Throughout this document, values are a machine-learned model's estimates of what the named functional would produce, not calculations or measurements. Some random noise has been added.

Our ML-predicted DFT-HSE06 estimate of the binding energy E_b (energy released on pairing) for neutral pair from neutral constituents for a vacancy–Ta defect pair (Va_{Zn}–Ta_{Zn}) in zinc-blende ZnSe (F-43m) is 3.27 eV.
Here the work of adhesion (energy per area to part the interface into relaxed surfaces, leaving the impurity where the energy is lower) for Ir(111)/Pt-ended PtCoO$_2$(0001) with sulfur at 6.3 atoms per nm² between film and substrate (remark: this method has passed no lab check, and failed one on pairs that react) is given by ML-predicted r²SCAN+rVV10 as about 2.3 J/m^2.
For reference, the ML-predicted r²SCAN+rVV10 work of adhesion (energy per area to part the interface into relaxed surfaces, leaving the impurity where the energy is lower) for In(101) bonded to TaN-ended Ta$_2$N($\bar{1}$2$\bar{1}$1) with chlorine at an areal density of 8.8 nm^-2 in between (remark: this method has passed no lab check, and failed one on pairs that react) is 0.30 J/m^2.
Method: ML-predicted r²SCAN+rVV10; property: work of adhesion (energy per area to part the interface into relaxed surfaces, leaving the impurity where the energy is lower); structure: Ni(111) bonded to NiGe(210) with carbon at a dose of 1.1e15 cm^-2 in between (remark: this method has passed no lab check, and failed one on pairs that react); value: about 1.57 J/m^2.
The ML-predicted DFT-r2SCAN functional places the minimum segregation energy (interface minus semiconductor interior, at the most favourable site) for the Zr_i defect at the interface that Si(001) forms with a-Al$_{0.6}$Nd$_{0.4}$O$_{1.5}$ (remark: an idealized interface; a learned potential made the glass) at about -0.1 eV.
